| Formula | Symmetry | System | Functional | Remark | Result |
|---|---|---|---|---|---|
| La0.5Bi0.5AlO3/BaGeO3 on BaTiO3(001) | - | - | an ML model of a dielectric-dependent hybrid + SOC | this method failed a lab check | barrier height for holes going from La0.5Bi0.5AlO3 to BaGeO3 0.2 eV |
| Ca3GaN | Pm-3m, no. 221 | (1 1 0) face | ML-GGA-PBEsol | - | E_surf 0.8 J/m² |
| Ba3Al2Ag7 | Cmmm, no. 65 | - | ML-r²SCAN | - | Drude plasma frequency 3.4 eV |
| Mg2Cu3O5 | Cmmm | - | ML-r²SCAN | - | direction-averaged coefficient of linear thermal expansion (CLTE) at 300 K 11 10⁻⁶/K |
| Sr9HfSn2O15 | Cm | W on O's site | ML-r2SCAN with HSE06 band edges | further charges may be stable | acceptor ionization energy (0/-1) 3.6 eV |
| CoCuPt2Rh2 | P21/c, no. 14 | - | ML-r²SCAN | - | predicted band gap 0.0 eV |
| HfTe | P-6m2, no. 187 | - | ML-r²SCAN | - | shear modulus μ 65 GPa |
| PdAuTiTe6 | P312, no. 149 | - | ML-r2SCAN+D4 | - | heat of formation -0.3 eV/atom |
| Lu2NCl3 | Pbcn, no. 60 | at 300 kelvin | ML-r²SCAN | - | lattice thermal conductivity without isotope scattering 2.0 W/(m·K) |
| Ca2TlNbO6 | P21/c, no. 14 | (1 0 -1) face, from the bulk band edges | ML-r²SCAN | - | E_vac − E_VBM 6.5 eV |
| Mg2RuZn | Imm2, no. 44 | - | ML-r²SCAN | - | bulk modulus 94 GPa |
| Ca4AsC3 | P63/mmc, no. 194 | - | ML-r²SCAN | - | ρ(300 K) 55 micro-ohm cm |